{"compound": "EuSi2 on Si(111), with segregated Ti", "method": "ML-DFT (r2SCAN)", "interfacial energy [J/m²]": 0.43}
{"compound": "TaSn2 on AlN(000-1)", "method": "ML-DFT (r2SCAN)", "interfacial energy [J/m²]": 2.06}
{"compound": "Yb on α-Ga2O3(11-20)", "method": "ML-DFT (r2SCAN)", "interfacial energy [J/m²]": -6.83}
{"compound": "β-Ga2O3(100) contacted by LaTe", "method": "ML-DFT (r2SCAN)", "interfacial energy [J/m²]": -2.46}
{"compound": "4H-SiC(0001) contacted by Y3Au2", "method": "ML-DFT (r2SCAN)", "interfacial energy [J/m²]": 1.27}
{"compound": "NiSi on 3C-SiC(001)", "method": "ML-DFT (r2SCAN)", "interfacial energy [J/m²]": 1.96}
{"compound": "TaNi3 on InGaP2(110)", "method": "ML-DFT (r2SCAN)", "interfacial energy [J/m²]": 0.74}
{"compound": "O-terminated diamond(001) contacted by Ti3Ga", "method": "ML-DFT (r2SCAN)", "interfacial energy [J/m²]": -5.71}